| Formula | Symmetry | Functional | Remark | Result |
|---|---|---|---|---|
| GaSiSe<sub>3</sub> | No. 62 | ML-r2SCAN meta-GGA | - | E<sub>form</sub> -0.52 eV atom⁻¹ |
| ScTa<sub>5</sub>Fe<sub>3</sub>C<sub>5</sub> | No. 189 | ML-r2SCAN meta-GGA | - | bulk modulus K 230 GPa |
| In<sub>12</sub>Cu<sub>2</sub>Ir | No. 87 | ML-r2SCAN meta-GGA | - | E<sub>form</sub> -0.01 eV atom⁻¹ |
| amorphous SiO<sub>2</sub>/HfO<sub>2</sub> with a mixed-oxide dipole layer (50% C, 50% Nb) | - | ML-r2SCAN meta-GGA | a learned potential made the glass; this method failed a lab check; the HfO2 is largely crystalline | threshold-voltage change (ΔV<sub>TH</sub>) -0.351 V |